At the ML-r2SCAN level, InBa in Cmcm shows an estimated bandgap of 0.0 eV.

At the ML-r2SCAN with HSE06 band edges level, the interface between Pt₂Si and GaN(101̄0) (remark: this method failed a lab check) shows an n-SBH of 0.8 eV.